Rough figures, taken from calculations and perturbed at random

{"compound": "monoclinic HfO2", "system": "Ta substituting for Hf", "method": "approximate HSE06", "ε(+1/0) above the valence band maximum [eV]": 4.89}